Estimates for ideal, clean interfaces

We ran ML-estimated r2SCAN+rVV10 on W(110) [Im3̄m]/AlF₃(101̄1) [R3̄c] (remark: this method failed a lab check: work of separation) and found that its work of interfacial separation is 0.89 J/m^2.
We ran ML-estimated r2SCAN+rVV10 on the Cr(110)–Nb₂O₅(110) interface (remark: this method failed a lab check: a work of adhesion's change between two substrates) and found that its work of separation (WoS) is 1.86 J/m^2.
When TiB₂(0001) [P6/mmm]/BiVO₄(010) [Pbcn] is calculated with ML-estimated r2SCAN+rVV10 (remark: this method failed a lab check: work of separation), the work of interfacial separation is 3.83 J/m^2.
We ran ML-estimated r2SCAN+rVV10 on P-3m1 TiSe2(0001) on Fm-3m MgO(100) (remark: this method failed a lab check: work of separation) and found that its work of interfacial separation is 0.5 J/m^2.
When P213 PdGa(110) on R-3 Mo3Te4(10-11) is calculated with ML-estimated r2SCAN+rVV10, the work of interfacial separation is 1.5 J/m^2.
When NiSi₂(111) [Fm3̄m]/ZnS(0001)B [P6₃mc] is calculated with ML-estimated r2SCAN+rVV10 (remark: this method failed a lab check: work of separation), the work of interfacial separation is 1.06 J/m^2.
We ran ML-estimated r2SCAN+rVV10 on SrCl₂(111) [Fm3̄m]/AlSb(111)B [F4̄3m] and found that its work of interfacial separation is 0.28 J/m^2.
When PtTe(0001) [R3̄m]/MgI₂(011̄1) [P3̄m1] is calculated with ML-estimated r2SCAN+rVV10 (remark: this method failed a lab check: work of separation), the work of interfacial separation is 0.25 J/m^2.
We ran ML-estimated r2SCAN+rVV10 on BaH₂(001) [Pnma]/KErS₂(0001) [R3̄m] and found that its work of interfacial separation is 0.65 J/m^2.
We ran ML-estimated r2SCAN+rVV10 on Fm-3m Yb(110) on P63/mmc GaSe(0001) (remark: this method failed a lab check: work of separation) and found that its work of interfacial separation is 0.92 J/m^2.
When ZnSe(100) [F4̄3m]/CaCN₂(011̄2) [R3̄m] is calculated with ML-estimated r2SCAN+rVV10, the work of interfacial separation is 0.7 J/m^2.
When Fm-3m Co2FeAl(100) on I4/mcm Mo2B(001) is calculated with ML-estimated r2SCAN+rVV10, the work of interfacial separation is 5.52 J/m^2.